Machine-learning estimates, not calculations

We ran ML-estimated r2SCAN+rVV10 on P63/mmc Ti3SiC2(0001) on Pm-3m LaPd3(111) and found that its work of separation (WoS) is 3.9 J/m^2.
We ran ML-estimated r2SCAN+rVV10 on P6/mmm ScB2(0001) on P63/mmc Pt2B(0001) and found that its work of separation (WoS) is 5 J/m^2.
We ran ML-estimated r2SCAN+rVV10 on I-43d Y2C3(100) on R-3m NaYS2(10-14) (remark: this method failed a lab check: work of separation) and found that its work of separation (WoS) is 1.1 J/m^2.
When the Fm-3m Li2O(111)/P63/mmc LiO(0001) interface is calculated with ML-estimated r2SCAN+rVV10, the work of separation (WoS) is 1.4 J/m^2.
When the Fm-3m Cu(100)/Fm-3m Rh(110) interface is calculated with ML-estimated r2SCAN+rVV10, the work of separation (WoS) is 3.7 J/m^2.
When the P6222 NbSi2(10-10)/Cmcm LaRh(010) interface is calculated with ML-estimated r2SCAN+rVV10, the work of separation (WoS) is 2.8 J/m^2.
When the Pm-3m ErMg(100)/P6/mmm NbAu2(10-10) interface is calculated with ML-estimated r2SCAN+rVV10, the work of separation (WoS) is 3.8 J/m^2.
When the P4/nmm TaMoN(001)/P6/mmm TaB2(10-12) interface is calculated with ML-estimated r2SCAN+rVV10, the work of separation (WoS) is 3.2 J/m^2.
When the Cmcm LaRh(010)/Pm-3m SrTiO3(110) interface is calculated with ML-estimated r2SCAN+rVV10 (remark: this method failed a lab check: work of separation), the work of separation (WoS) is 1.3 J/m^2.
When the Fd-3m ZrMo2(111)/P63/mmc Tc(10-10) interface is calculated with ML-estimated r2SCAN+rVV10, the work of separation (WoS) is 5.3 J/m^2.
When P4/mmm PdHg(101) on Pm-3m ScAl3(100) is calculated with ML-estimated r2SCAN+rVV10, the work of separation (WoS) is 2.9 J/m^2.
When the I41/amd MoB(001)/Pbcn FeAl3Si2(100) interface is calculated with ML-estimated r2SCAN+rVV10, the work of separation (WoS) is 3.1 J/m^2.
When the P42/nmc Nb4O5(101)/P4/mmm CuAu(110) interface is calculated with ML-estimated r2SCAN+rVV10, the work of separation (WoS) is 2.2 J/m^2.
When the I41/amd Mo2N(100)/P63/mmc Zr3Al3C5(0001) interface is calculated with ML-estimated r2SCAN+rVV10, the work of separation (WoS) is 2.9 J/m^2.
We ran ML-estimated r2SCAN+rVV10 on Al3Sc(111) on V-ended V3Si(001) (A15 structure) (remark: this method has passed no lab check, and failed one on pairs that react) and found that its interfacial cleavage energy is 3.3 J/m^2.
We ran ML-estimated r2SCAN+rVV10 on the Fd-3m TiW(100) [bcc (100)]/Cmce P(010) interface (remark: this method failed a lab check: work of separation) and found that its work of separation (WoS) is 4.1 J/m^2.
We ran ML-estimated r2SCAN+rVV10 on the Pm-3m LaPd3(110)/P4/nmm LaOF(100) interface (remark: this method failed a lab check: work of separation) and found that its work of separation (WoS) is 1.7 J/m^2.
We ran ML-estimated r2SCAN+rVV10 on the Pm-3m TbHg(110)/P21/c MoO2(100) interface and found that its work of separation (WoS) is 2.6 J/m^2.
We ran ML-estimated r2SCAN+rVV10 on P4/nmm NdOCl(001) on F-43m GaP(111)A and found that its work of separation (WoS) is 0.3 J/m^2.
When the I4/mmm Ca4Bi2O(001)/Fm-3m SrTe(100) interface is calculated with ML-estimated r2SCAN+rVV10, the work of separation (WoS) is 0.9 J/m^2.
We ran ML-estimated r2SCAN+rVV10 on Rh(001) on W2B(101) (CuAl2 structure) (remark: this method has passed no lab check, and failed one on pairs that react) and found that its interfacial cleavage energy is 6 J/m^2.
We ran ML-estimated r2SCAN+rVV10 on Co(0001) deposited on Si-ended Ti3SiC2(0001) (312 MAX structure) (remark: this method has passed no lab check, and failed one on pairs that react) and found that its interfacial cleavage energy is 4.4 J/m^2.
We ran ML-estimated r2SCAN+rVV10 on F-43m BeSe(110) on R-3m GaGeTe(0001) and found that its work of separation (WoS) is 0.2 J/m^2.
We ran ML-estimated r2SCAN+rVV10 on the Pnma HfSi(210)/P63mc ZnO(10-10) interface (remark: this method failed a lab check: work of separation) and found that its work of separation (WoS) is 1.9 J/m^2.
We ran ML-estimated r2SCAN+rVV10 on the Fm-3m Co2FeAl(111)/I41/amd YSi2(001) interface and found that its work of separation (WoS) is 4.2 J/m^2.
We ran ML-estimated r2SCAN+rVV10 on the Immm Ti3B4(001)/R3m NiS(11-20) interface and found that its work of separation (WoS) is 3 J/m^2.
When the Fd-3m Si(100)/Pca21 PtGeSe(100) interface is calculated with ML-estimated r2SCAN+rVV10, the work of separation (WoS) is 2.1 J/m^2.
We ran ML-estimated r2SCAN+rVV10 on the Fm-3m SrS(100)/F-43m ZrCoBi(110) interface and found that its work of separation (WoS) is 0.9 J/m^2.
When the Pbam Y4C5(110)/R-3m RbErO2(10-14) interface is calculated with ML-estimated r2SCAN+rVV10 (remark: this method failed a lab check: work of separation), the work of separation (WoS) is 1.1 J/m^2.
When the P-3m1 Tm2O2S(01-11)/I41/a BaWO4(101) interface is calculated with ML-estimated r2SCAN+rVV10, the work of separation (WoS) is 0.6 J/m^2.
We ran ML-estimated r2SCAN+rVV10 on the Fm-3m Pt(110)/Fm-3m LiBr(110) interface (remark: this method failed a lab check: work of separation) and found that its work of separation (WoS) is 0.9 J/m^2.
When Tl(0001) on Ca-ended CaSnO3(010) (orthorhombic perovskite structure) is calculated with ML-estimated r2SCAN+rVV10 (remark: this method failed a lab check: a work of adhesion's change between two substrates), the interfacial cleavage energy is 0.6 J/m^2.